Estimates for ideal, clean interfaces

chalcopyrite-type ZnSnSb<sub>2</sub>(101) on a rutile-type CoF<sub>2</sub>(100) substrate | surrogate r2SCAN+rVV10 | interfacial work of separation 0.56 J/m2
β-Co(100) on a hexagonal MoN(10-10) substrate | surrogate r2SCAN+rVV10 | interfacial work of separation 3.97 J/m2
WC-type ZrTe(11-20) on a tetragonal RbAlF<sub>4</sub>(100) substrate | surrogate r2SCAN+rVV10 (remark: this method failed a lab check: work of separation) | interfacial work of separation 0.8 J/m2
P-6m2 WN(10-10) on Pm-3m NbIr3(111) | surrogate r2SCAN+rVV10 | interfacial work of separation 2.39 J/m2